Calculated results with some random noise added

Q: What does approximate HSE give for the fluorine–tin complex (F_O–Sn_Hf) in m-HfO2?
A: The binding energy (positive if they attract) (Fermi level at the host's own trapped hole's level) is -0.01 eV.